Predictions of a model fitted to DFT for possibly hypothetical materials:

crystal	symmetry	functional	estimated band gap [eV]
sinhalite (AlMgBO4)	-	ML-GW (G₀W₀@r2SCAN)	9.9
AlNi2AsO6	R3	ML-GW (G₀W₀@r2SCAN)	4.2
AuC3O4Ta	Pbca	ML-hybrid DFT (HSE06)	2.4
InSc7ZrGe7N4	C2/m	ML-hybrid DFT (HSE06)	0.0
Ni3Tc8Cr4ZnO25	R-3m	ML-hybrid DFT (HSE06)	1.6
magnesium rhodium titanium oxide Mg3Rh2TiO8	C2/m	ML-hybrid DFT (HSE06)	2.9
Cu3FeTe3S	R3m	ML-hybrid DFT (HSE06)	0.0
potassium lead uranium selenide K2PbUSe4	P2/m	ML-hybrid DFT (HSE06)	2.1
rubidium sodium magnesium antimonide Rb7NaMg8Sb8	P21/c	ML-hybrid DFT (HSE06)	1.6
barium cadmium mercury fluoride Ba2CdHg3F12	Pm	ML-hybrid DFT (HSE06)	3.8
yttrium gallium oxide Y3GaO6	Ia-3	an ML model of an optimally tuned hybrid with spin-orbit coupling	4.4
Fr16Hg7ZnCl8Br24	Cm	ML-HSEsol	3.6
calcium rhenium nitride CaReN3	C2/c	ML-hybrid DFT (HSE06)	2.9
lead nickel hydride PbNiH6	R-3m	ML-hybrid DFT (HSE06)	1.5
chromium zirconium oxide Cr2Zr3O12	C2/c	ML-hybrid DFT (HSE06)	3.1
SrCd3OHS3Cl	Pmc21	ML-HSE06+D3	2.6
rubidium silver neptunium sulfide RbAgNpS3	Cmcm	ML-hybrid DFT (HSE06)	2.1
MgGeO2	P4/m	ML-hybrid DFT (HSE06)	2.8
Sr3Be4Si4B4O21	Cmcm	ML-hybrid DFT (HSE06)	7.6
cobalt platinum oxide CoPt3O8	R-3m	ML-hybrid DFT (HSE06)	2.2
copper zinc nickel oxide Cu2ZnNiO5	R-3m	ML-hybrid DFT (HSE06)	0.7
H28C20S2N5O5	P-1	ML-DD-RSH-CAM with spin-orbit coupling	4.5
iron molybdenum tungsten oxide Fe8MoW3O24	Cc	ML-hybrid DFT (HSE06)	3.2
CrBaBS4F4	P3m1	ML-hybrid DFT (HSE06)	2.6
In4GeTe4	Pa-3	ML-hybrid DFT (HSE06)	1.3
RuBrCl2	Cmcm	ML-hybrid DFT (HSE06)	0.9
protactinium tantalum vanadium oxide PaTaVO6	P-31c	ML-GW (G₀W₀@HSE06)	2.3
Y3In2Al3O12	Ia-3d	ML-hybrid DFT (HSE06)	5.5
magnesium aluminum selenide MgAl2Se4	R-3m	ML-G0W0 with spin-orbit coupling	2.7
lithium scandium telluride LiScTe2	I213	ML-hybrid DFT (HSE06)	1.4
Cs2SO4	Pnma	ML-hybrid DFT (HSE06)	7.2
hafnium rhodium arsenide HfRhAs	F-43m	ML-hybrid DFT (HSE06)	1.2